## Bi2GeSe4 (R-3m)
ML-DFT-HSE06 results
estimated Eg (with SOC): 0.28 eV

## ScCa2InO5 (Ima2)
ML-DFT-HSE06 results
estimated Eg (with SOC): 3.83 eV

## CaIn6Sb (Cmmm)
ML-DFT-r2SCAN results
estimated Eg (with SOC): 0.00 eV

## Yb2MnGe4O12 (P-1)
ML-DFT-r2SCAN results
estimated Eg (with SOC): 0.16 eV

## Pr6CuNi2Te8 (Pmc21)
ML-r²SCAN+rVV10 results
remark: 4f levels left out
estimated Eg (with SOC): 0.00 eV

## CaTe5 (F-43m)
ML-DFT-r2SCAN results
estimated Eg (with SOC): 0.01 eV

## Ra3V4Ge3P2O24 (C2/m)
ML-DFT-HSE06 results
estimated Eg (with SOC): 4.28 eV

## Al3Bi4O9F3 (C2/m)
ML-DFT-HSE06 results
estimated Eg (with SOC): 3.39 eV